Surrogate-model predictions

| Formula | Theory | Work per unit area to separate the interface into two free surfaces [J/m^2] |
|---|---|---|
| film of FeAl₃Si₂(001) [Pbcn] on Ta₂B(001) [I4/mcm] | surrogate r²SCAN+rVV10 | 4.33 |
| film of SrIn₂P₂(0001) [P6₃/mmc] on HfO₂(101) [P4₂/nmc] | surrogate r²SCAN+rVV10 | 1.14 |